Values estimated by a neural network for known or invented materials (not first-principles results).

Mo3La on amorphous Al2O3
functional: ML-DFT (r2SCAN)
remark: a learned potential made the glass
unrelaxed work of separation: 2.3 J/m²